AgBiSeF2 (Cmcm)
functional: ML-r2SCAN+SOC
r2SCAN band gap with spin-orbit coupling: 1.9 eV

Zn8Al15VO32 (R-3m)
functional: ML-r2SCAN+SOC
r2SCAN band gap with spin-orbit coupling: 1.4 eV

CsTaSb2O8 (Pmm2)
functional: ML-r2SCAN+SOC
r2SCAN band gap with spin-orbit coupling: 2.9 eV

RuBiSe (P21)
functional: ML-r2SCAN+SOC
r2SCAN band gap with spin-orbit coupling: 0.5 eV

SrCa3Sn2 (Pmc21)
functional: ML-r2SCAN+SOC
r2SCAN band gap with spin-orbit coupling: 0.4 eV

Si5H4CaP2O5 (P21/c)
functional: ML-r2SCAN+SOC
r2SCAN band gap with spin-orbit coupling: 3.6 eV

CuAsSe2 (Pnma)
functional: ML-r2SCAN+SOC
r2SCAN band gap with spin-orbit coupling: 0.4 eV

C6H16Cl2N2Ni (C2/c)
functional: ML-r2SCAN+SOC
r2SCAN band gap with spin-orbit coupling: 2.7 eV

C19H15WO2Se (P-1)
functional: ML-r2SCAN+SOC
r2SCAN band gap with spin-orbit coupling: 1.8 eV

Ba2Na2RuPtO7 (Pm)
functional: ML-r2SCAN+SOC
r2SCAN band gap with spin-orbit coupling: 0.7 eV

BeAl2Ge2As4 (Fddd)
functional: ML-r2SCAN+SOC
r2SCAN band gap with spin-orbit coupling: 0.6 eV

Mg4P2Te (Fd-3m)
functional: ML-r2SCAN+SOC
r2SCAN band gap with spin-orbit coupling: 1.9 eV

Sb8H19ClGaN (Ima2)
functional: ML-r2SCAN+SOC
r2SCAN band gap with spin-orbit coupling: 2.0 eV

CsRbPtSe2 (Imm2)
functional: ML-r2SCAN+SOC
r2SCAN band gap with spin-orbit coupling: 1.3 eV

Sr3Te2O9 (P63/mmc)
functional: ML-r2SCAN+SOC
r2SCAN band gap with spin-orbit coupling: 3.1 eV

Li4BiAlO6 (C2)
functional: ML-r2SCAN+SOC
r2SCAN band gap with spin-orbit coupling: 2.9 eV

NaLi2SbCl8 (P-1)
functional: ML-r2SCAN+SOC
r2SCAN band gap with spin-orbit coupling: 1.6 eV

Mg3ZnIn4Ag4Te12 (I4mm)
functional: ML-r2SCAN+SOC
r2SCAN band gap with spin-orbit coupling: 0.7 eV

Cd(PH3)2I2 (C2/m)
functional: ML-r2SCAN+SOC
r2SCAN band gap with spin-orbit coupling: 3.0 eV

K3ReClF6 (P4/mbm)
functional: ML-r2SCAN+SOC
r2SCAN band gap with spin-orbit coupling: 2.6 eV

Zr(PO4)Cl (C2/m)
functional: ML-r2SCAN+SOC
r2SCAN band gap with spin-orbit coupling: 4.1 eV

Sr2OS (P-4m2)
functional: ML-r2SCAN+SOC
r2SCAN band gap with spin-orbit coupling: 2.9 eV

ZrSi2N4 (P31)
functional: ML-r2SCAN+SOC
r2SCAN band gap with spin-orbit coupling: 3.0 eV

Li2NbF7 (P-3)
functional: ML-r2SCAN+SOC
r2SCAN band gap with spin-orbit coupling: 5.5 eV

Fr3NaZn2H8 (P-3m1)
functional: ML-r2SCAN+SOC
r2SCAN band gap with spin-orbit coupling: 3.9 eV

C15Br14N2O (P-1)
functional: ML-r2SCAN+SOC
r2SCAN band gap with spin-orbit coupling: 2.3 eV

Rb3ThF7 (Cm)
functional: ML-r2SCAN+SOC
r2SCAN band gap with spin-orbit coupling: 6.6 eV

Ba2CaS3 (P-3m1)
functional: ML-r2SCAN+SOC
r2SCAN band gap with spin-orbit coupling: 2.4 eV

Na2PbTeS6 (Pnn2)
functional: ML-r2SCAN+SOC
r2SCAN band gap with spin-orbit coupling: 1.2 eV

SrNb2O3(PO4)2 (R-3m)
functional: ML-r2SCAN+SOC
r2SCAN band gap with spin-orbit coupling: 2.5 eV

Ba5V3O12I (P63/m)
functional: ML-r2SCAN+SOC
r2SCAN band gap with spin-orbit coupling: 3.5 eV

K3LiCr2O8 (C2/c)
functional: ML-r2SCAN+SOC
r2SCAN band gap with spin-orbit coupling: 3.2 eV